Calculated results with some random noise added

monoclinic HfO2 in P21/c, Sn on Hf's site next to W on Hf's site by approximate HSE06 -> (+2/+1) defect level above the top of the valence band 2.98 eV